| Crystal | Symmetry | Method | Remark | Result |
|---|---|---|---|---|
| Ba2PdZrO6 | Fm-3m | ML-DFT (r2SCAN) | - | effective mass (holes) 3.14 m_0 |
| Fr6Rb3Ta3Te4Se8 | I-42m | ML-r2SCAN+rVV10 | - | effective mass (holes) 2.22 m_0 |
| Mo(110)/1L-GaSe | - | ML-r2SCAN+rVV10 with HSE06 band edges | this method failed a lab check | Schottky barrier height for electrons 0.95 eV |
| cubic RbK7Ta8O24 (rubidium potassium tantalum oxide) | #221 | ML-G0W0 with spin-orbit coupling | - | estimated energy band gap 3.66 eV |